Estimates for ideal, clean interfaces

ML-estimated r2SCAN+rVV10 predicts that cubic Mo3Al2C(100) grown on tetragonal TiAl(001) has a work of separation of 4.78 J m⁻².

ML-estimated r2SCAN+rVV10 gives orthorhombic BaAg2(112) grown on cubic ScPtSb(110) (remark: this method failed a lab check: work of separation) a work of separation of 1.51 J m⁻².

ML-estimated r2SCAN+rVV10 gives orthorhombic SrZrO3(001) grown on hexagonal SrCuAs(10-12) a work of separation of 1.37 J m⁻².

ML-estimated r2SCAN+rVV10 gives cubic SrTl(110) grown on cubic V3Si(110) a work of separation of 2.13 J m⁻².

ML-estimated r2SCAN+rVV10 gives Fm-3m Rh(100) on P4/nmm BaHI(001) (remark: this method failed a lab check: work of separation) a work of separation of 0.97 J m⁻².

ML-estimated r2SCAN+rVV10 gives cubic ErSb(100) grown on tetragonal Ca4Bi2O(001) (remark: this method failed a lab check: work of separation) a work of separation of 0.61 J m⁻².

ML-estimated r2SCAN+rVV10 gives Ca(111) on HfSiO4(101) (zircon structure) (remark: this method failed a lab check: a work of adhesion's change between two substrates) a work of separation of 1.62 J m⁻².

ML-estimated r2SCAN+rVV10 gives tetragonal MnPt(001) grown on rhombohedral RbTmS2(0001) (remark: this method failed a lab check: work of separation) a work of separation of 0.38 J m⁻².

ML-estimated r2SCAN+rVV10 gives trigonal MgCl2(0001) grown on trigonal BiPO4(10-10) a work of separation of 0.15 J m⁻².

ML-estimated r2SCAN+rVV10 gives P6/mmm LaGa2(10-11) on Pm-3m LuPd(110) a work of separation of 1.97 J m⁻².

ML-estimated r2SCAN+rVV10 gives hexagonal Nb2GaC(10-10) grown on cubic Pd(100) a work of separation of 3.25 J m⁻².

ML-estimated r2SCAN+rVV10 gives I41md NbP(101) on I4/mcm Ni2B(101) a work of separation of 3.76 J m⁻².

ML-estimated r2SCAN+rVV10 predicts that Fm-3m TiN(100) on Pm-3m KMnF3(100) (remark: this method failed a lab check: work of separation) has a work of separation of 1.95 J m⁻².

ML-estimated r2SCAN+rVV10 gives orthorhombic YGe(010) grown on cubic PrH2(110) a work of separation of 1.49 J m⁻².

ML-estimated r2SCAN+rVV10 gives I41/amd YSi2(001) on Fd-3m Pd13Te3(100) a work of separation of 3.79 J m⁻².

ML-estimated r2SCAN+rVV10 gives trigonal Ti6O(0001) grown on hexagonal Ta5N6(0001) a work of separation of 3.15 J m⁻².

ML-estimated r2SCAN+rVV10 gives Pnma YCuS2(100) on Fm-3m LaN(100) a work of separation of 0.7 J m⁻².

ML-estimated r2SCAN+rVV10 predicts that Ru(0001) on KBr(001) (rock salt structure) (remark: this method failed a lab check: a work of adhesion's change between two substrates) has a work of separation of 0.59 J m⁻².

ML-estimated r2SCAN+rVV10 gives P63/mmc Ti2AlC(0001) on Fm-3m Ca(110) a work of separation of 1.84 J m⁻².

ML-estimated r2SCAN+rVV10 predicts that cubic PdAs2(100) grown on tetragonal ZnSnAs2(100) (remark: this method failed a lab check: work of separation) has a work of separation of 1.21 J m⁻².

ML-estimated r2SCAN+rVV10 predicts that cubic Cu3NbSe4(100) grown on monoclinic NdS2(010) has a work of separation of 0.97 J m⁻².

ML-estimated r2SCAN+rVV10 gives R-3m TlErS2(0001) on Pbca HfO2(010) a work of separation of 0.28 J m⁻².

ML-estimated r2SCAN+rVV10 predicts that W(100) (Im-3m) grown on orthorhombic Ag2SiO3(001) (remark: this method failed a lab check: work of separation) has a work of separation of 3.3 J m⁻².

ML-estimated r2SCAN+rVV10 gives Immm V3B4(110) on I41md NbAs(101) a work of separation of 3.26 J m⁻².

ML-estimated r2SCAN+rVV10 gives monoclinic Ga2Se3(010) grown on tetragonal CuGaS2(110) a work of separation of 1.25 J m⁻².

ML-estimated r2SCAN+rVV10 predicts that cubic CdS(110) grown on hexagonal BeO(10-10) has a work of separation of 0.42 J m⁻².

ML-estimated r2SCAN+rVV10 predicts that cubic Pt(111) grown on cubic VH2(110) has a work of separation of 3.89 J m⁻².

ML-estimated r2SCAN+rVV10 predicts that orthorhombic YGe(001) grown on cubic LiTl(110) has a work of separation of 1.34 J m⁻².

ML-estimated r2SCAN+rVV10 predicts that cubic V3Ge(100) grown on monoclinic HgCdO2(100) (remark: this method failed a lab check: work of separation) has a work of separation of 3.94 J m⁻².

ML-estimated r2SCAN+rVV10 gives tetragonal FeNi(100) grown on monoclinic Ga2Se3(010) (remark: this method failed a lab check: work of separation) a work of separation of 1.69 J m⁻².

ML-estimated r2SCAN+rVV10 gives hexagonal Zn(0001) grown on rhombohedral CaCN2(11-20) (remark: this method failed a lab check: work of separation) a work of separation of 0.61 J m⁻².

ML-estimated r2SCAN+rVV10 predicts that Pm-3m ScRh3(110) on Pnma BaCO3(001) (remark: this method failed a lab check: work of separation) has a work of separation of 1.26 J m⁻².